ML estimates for known or invented materials (not calculations):

compound; functional; remark; ΔE_c (insulator relative to the semiconductor) [eV]
amorphous TaN0.24O2.14 on top of Si; ML-r²SCAN with hybrid band edges; "a learned potential made the glass; this method failed a lab check"; 0.48
amorphous Ga0.5Ta0.5O1.45N0.36 on 4H-SiC; ML-r²SCAN with hybrid band edges; "a learned potential made the glass; this method failed a lab check"; 0.10
amorphous Zr0.8Al0.2O1.9 on top of InGaAs2; ML-r²SCAN with hybrid band edges; "a learned potential made the glass; this method failed a lab check"; 2.50
amorphous Be0.9Si0.1O1.1 on 4H-SiC; ML-r²SCAN with hybrid band edges; "a learned potential made the glass; this method failed a lab check"; 2.18
amorphous Ba0.8Tm0.2O0.8N0.2 on top of WS2 monolayer; ML-r²SCAN with hybrid band edges; "a learned potential made the glass; this method failed a lab check; 4f levels left out"; 1.73
amorphous Nd0.6Ta0.4O1.9 on top of GaN; ML-r²SCAN with hybrid band edges; "a learned potential made the glass; this method failed a lab check; 4f levels left out"; 1.70
amorphous Ca0.7Ho0.3O1.15 on GaN; ML-r²SCAN with hybrid band edges; "a learned potential made the glass; this method failed a lab check; 4f levels left out"; 1.10
amorphous Ti0.3Zr0.7O2 on top of 4H-SiC; ML-r²SCAN with hybrid band edges; "a learned potential made the glass; this method failed a lab check"; -0.04
amorphous ScLaO3 on top of Ge; ML-r²SCAN with hybrid band edges; "a learned potential made the glass; this method failed a lab check"; 2.80
amorphous Nd0.6Hf0.4O1.7 on top of WSe2 monolayer; ML-r²SCAN with hybrid band edges; "a learned potential made the glass; this method failed a lab check; 4f levels left out"; 2.68
amorphous Al0.8Hf0.2O1.6 on top of InAs; ML-r²SCAN with hybrid band edges; "a learned potential made the glass; this method failed a lab check"; 3.68
amorphous Hf0.8Cd0.2O1.8 on top of 4H-SiC; ML-r²SCAN with hybrid band edges; "a learned potential made the glass; this method failed a lab check"; 0.20
amorphous Si0.6Zr0.4O1.22N0.52 on top of GaN; ML-r²SCAN with hybrid band edges; "a learned potential made the glass; this method failed a lab check"; 1.98
amorphous Y0.9Nb0.1O1.6 on 4H-SiC; ML-r²SCAN with hybrid band edges; "a learned potential made the glass; this method failed a lab check"; -0.11
amorphous La0.8Hf0.2O1.37N0.15 on top of 4H-SiC; ML-r²SCAN with hybrid band edges; "a learned potential made the glass; this method failed a lab check"; 0.24
amorphous La0.7Mg0.3O1.35 on top of Si; ML-r²SCAN with hybrid band edges; "a learned potential made the glass; this method failed a lab check"; 1.82
amorphous Ba0.9Ti0.1O1.1 on top of MoS2 monolayer; ML-r²SCAN with hybrid band edges; "a learned potential made the glass; this method failed a lab check"; 2.90
amorphous Si0.7Al0.3O1.59N0.18 on top of GaN; ML-r²SCAN with hybrid band edges; "a learned potential made the glass; this method failed a lab check"; 3.69
amorphous Nd0.7Hf0.3O1.41N0.16 on top of 4H-SiC; ML-r²SCAN with hybrid band edges; "a learned potential made the glass; this method failed a lab check; 4f levels left out"; 0.18
amorphous Mg2B2O5 on top of 4H-SiC; ML-r²SCAN with hybrid band edges; "a learned potential made the glass; this method failed a lab check"; 1.59
amorphous La0.7Sc0.3O1.5 on top of Si; ML-r²SCAN with hybrid band edges; "a learned potential made the glass; this method failed a lab check"; 1.82
amorphous Sc0.7Hf0.3O1.65 on top of GaN; ML-r²SCAN with hybrid band edges; "a learned potential made the glass; this method failed a lab check"; 1.76
amorphous Si0.8La0.2O1.9 on top of GaN; ML-r²SCAN with hybrid band edges; "a learned potential made the glass; this method failed a lab check"; 3.59
amorphous Zr0.2Ti0.8O2 on top of SiGe3; ML-r²SCAN with hybrid band edges; "a learned potential made the glass; this method failed a lab check"; 0.84